Machine-learning estimates, not calculations

When the Ca_Ti-V_Ti pair in rock-salt TiN is calculated with ML-predicted r2SCAN, the activation energy for migration is 3.87 eV.

When the nearest-neighbour configuration of substitutional Sr on the Al site and the C-on-O substitution in θ-Al2O3 is calculated with ML-HSE06 (remark: shallow levels aren't counted), the transition level above valence band (-2/-3) is 5.35 eV.

When Co interstitial with charge 0 in rhombohedral LaAlO3 is calculated with ML-predicted HSE06, the migration energy is 1.35 eV.

When a single Ni interstitial as a nearest neighbour of Si at a site normally held by Hf in monoclinic HfO2 is calculated with surrogate HSE06 (remark: shallow levels aren't counted), the +3/+2 charge-state transition energy above the VBM is 1.23 eV.

When the La_Zr-Se_O pair in zircon (ZrSiO4) is calculated with estimated HSE06, the binding energy (positive if they attract) (La_Zr(+1) + Se_O(+3) → La_Zr–Se_O(+4)) is 1.44 eV.

When a nearest-neighbor pair of a C_i interstitial and calcium on the cerium site in fluorite CeO2 is calculated with estimated HSE06, the defect-pair binding energy for Ca_Ce(-2) + C_i(-2) → Ca_Ce–C_i(-4) is -0.14 eV.

When interstitial Si diffusion in MoS2 in P63/mmc (bulk 2H, charge -2) is calculated with ML-r2SCAN, the migration energy is 1.11 eV.

When B occupying one Al site in the first coordination shell of a single P atom replacing N in wurtzite AlN is calculated with estimated HSE06, the energy released by the reaction B_Al(0) + P_N(0) → B_Al–P_N(0) is 1.08 eV.

When As atom at an interstitial site carrying total charge +1 in GaP in F-43m (zinc-blende) is calculated with ML-predicted r2SCAN, the kinetic barrier to long-range diffusion is 0.6 eV.

We ran ML-predicted HSE06 on the As_Zr-Ti_Zr complex in monoclinic ZrO2 and found that its binding energy (positive if they attract) (Fermi level at the host's own trapped hole's level) is 0.24 eV.

When a Cu_i interstitial beside Sb on the Si site in 3C-SiC in F-43m is calculated with ML-estimated HSE06, the binding energy (positive if they attract) (Sb_Si(+1) + Cu_i(-1) → Sb_Si–Cu_i(0)) is 0.65 eV.

When a vacant Cd site in the first coordination shell of Sb occupying one Cd site in zinc-blende CdTe in F-43m is calculated with ML-HSE06 (remark: shallow levels aren't counted), the +1/-1 ionization level above the VBM is 0.35 eV.

We ran ML-HSE06 on Bi on the Si sublattice as a nearest neighbour of Ag occupying one Si site in diamond cubic Si in Fd-3m (remark: shallow levels aren't counted) and found that its +1/0 level, VBM-referenced is 0.33 eV.

When a complex of an O_N substitution and interstitial Li in wurtzite GaN is calculated with ML-HSE06, the binding energy of the complex formed via O_N(+1) + Li_i(+1) + 2 e⁻ → O_N–Li_i(0) is -0.33 eV.

We ran ML-estimated HSE06 on a Mg_Al substitution beside Cu substituting for Al in zinc-blende AlAs in F-43m (remark: shallow levels aren't counted) and found that its transition level below conduction band (0/-1) is 2.01 eV.

We ran surrogate HSE06 on N on O's site next to Ti on Zr's site in Hf0.5Zr0.5O2 in hafnia's polar orthorhombic form, with Hf and Zr in alternate (001) planes and found that its fixed-charge binding energy (q = +3) is 1.17 eV.

When a complex of substitutional B on the Si sublattice and a Ta_Si substitution in hafnon (HfSiO4) is calculated with ML-predicted HSE06 (remark: shallow levels aren't counted), the ε(-2/-4) referenced to the valence band edge is 7.16 eV.

When the nearest-neighbour pair of Ca substituting for B and one Si atom in place of a host B atom in h-BN is calculated with surrogate HSE06, the energy released by the reaction Ca_B(-1) + Si_B(-1) → Ca_B–Si_B(-2) is 0.5 eV.

We ran ML-estimated HSE06 on the Be_Ga-O_i pair in beta-Ga2O3 in C2/m (remark: shallow levels aren't counted) and found that its energy of the +2/+1 transition above the valence band top is 0.53 eV.

When a K atom at an interstitial site next to interstitial Li in tetragonal rutile SnO2 is calculated with estimated HSE06, the binding energy in the neutral charge state is -0.18 eV.

We ran ML-HSE06 on a complex of substitutional Be on the C sublattice and a K interstitial in cubic diamond (C) and found that its association energy for Be_C(0) + K_i(+1) → Be_C–K_i(+1) is 2.2 eV.

When Sc on Si's site next to interstitial F in low quartz (SiO2) is calculated with ML-HSE06 (remark: shallow levels aren't counted), the (0/-1) level measured from the valence band maximum is 2.11 eV.

When the Cu_i defect next to Sn at a site normally held by Zn in zinc-blende ZnSe in F-43m is calculated with ML-HSE06 (remark: shallow levels aren't counted), the transition level above valence band (+1/-1) is 2.33 eV.

When Ti at a Zn site next to W substituting for In in crystalline InGaZnO4, with Ga and Zn ordered in rows is calculated with ML-predicted HSE06, the binding energy (positive if they attract) (Ti_Zn(+2) + W_In(+2) → Ti_Zn–W_In(+4)) is -1.02 eV.

We ran ML-r2SCAN on He migration by the interstitial mechanism in TiC in Fm-3m (rock-salt) and found that its long-range migration barrier is 1.37 eV.

We ran ML-estimated HSE06 on a single Hf atom replacing Zn and one Ge atom in place of a host Zn atom side by side in wurtzite ZnO and found that its defect-pair binding energy for Ge_Zn(0) + Hf_Zn(+2) + e⁻ → Ge_Zn–Hf_Zn(+1) is 0.42 eV.

We ran ML-predicted HSE06 on one F atom in place of a host P atom paired with Zn at a site normally held by In at nearest-neighbour distance in zinc-blende InP in F-43m and found that its pair binding energy (F_P(+2) + Zn_In(-1) → F_P–Zn_In(+1)) is 1.06 eV.

When the first-neighbour pair formed by the Ti_Sc substitutional defect and one Hf atom in place of a host Sc atom in bixbyite Sc2O3 is calculated with estimated HSE06, the charge-conserving binding energy for Hf_Sc(+1) + Ti_Sc(+1) → Hf_Sc–Ti_Sc(+2) is -0.15 eV.

We ran ML-estimated HSE06 on the 1NN complex of the Ge-on-Mg substitution with Al occupying one Mg site in rock-salt MgO and found that its E_B (neutral) is 1.03 eV.

When scandium substituting for lanthanum paired with substitutional zirconium on the lanthanum sublattice in hexagonal La2O3 is calculated with surrogate HSE06, the complex binding energy for total charge -1 is 0.25 eV.

When the Fe_i defect adjacent to a single O interstitial in beta-Si3N4 in P63/m is calculated with ML-predicted HSE06, the binding energy (positive if they attract) (between neutral defects) is 2.75 eV.

We ran estimated HSE06 on one Hf atom in place of a host Ga atom immediately neighbouring the Cu_Ga substitutional defect in zinc-blende GaAs in F-43m and found that its E_B (neutral) is 1.55 eV.